At the ML-r2SCAN meta-GGA level, tetragonal Ca$_{7}$Sm$_{56}$Er$_{8}$Zn (I4/mmm) shows a width of hyperbolic range of 0.000 eV.
According to ML-r2SCAN meta-GGA, monoclinic Rb$_{4}$Ti$_{3}$SiC$_{12}$O$_{16}$ (P2) has an elastic constant (C66) of 12.7 GPa.
According to ML-r2SCAN meta-GGA, the (100) surface of SnO2 (Fd-3m) (from the bulk band edges) has an electron affinity of 5.41 eV.
At the ML-r2SCAN meta-GGA level, monoclinic MnCa$_{2}$O$_{3}$ (Cc) shows a largest harvesting figure of 5.76 GPa.